# A fitted model's guesses for possibly hypothetical materials (not calculations)

compound  space group  method  vibrational free energy (200 K) [meV/atom]
monoclinic In₃₁RuTe₁₆Se₃₂  #8  ML-r2SCAN+rVV10  -15.2
monoclinic zirconium triselenide  #11  ML-r2SCAN+rVV10  2.5
orthorhombic C₅H₉LuN₂O₈  #31  ML-DFT (r2SCAN)  177.5
ThAs4O8  C2/c  ML-DFT (r2SCAN)  46.8
hexagonal Co₆Si₂B  #189  ML-DFT (r2SCAN)  39.9
trigonal ZnAl₂GeAs₄  #147  ML-DFT (r2SCAN)  17.4
orthorhombic Co₂SnS₃  #44  ML-r2SCAN+rVV10  19.2
triclinic Ba₃Mg₃Al₂As₃Br₃F₆  #2  ML-DFT (r2SCAN)  13.9
RbTlF2  Fm-3m  ML-DFT (r2SCAN)  -20.2
orthorhombic Cu₂NiSiS₄  #42  ML-DFT (r2SCAN)  27.1
ScSnO2F  P4mm  ML-DFT (r2SCAN)  39.8
orthorhombic Sc₅Nb₃V₂O₂₀  #36  ML-DFT (r2SCAN)  62.0
Rb2CsAlF6  R-3m  ML-DFT (r2SCAN)  18.7
triclinic Cs₄CdHg₃Br₁₂  #2  ML-r2SCAN+U+rVV10  -40.7
CaCoN3  C2/m  ML-DFT (r2SCAN)  67.4
hexagonal copper niobate  #186  ML-r2SCAN+U  56.2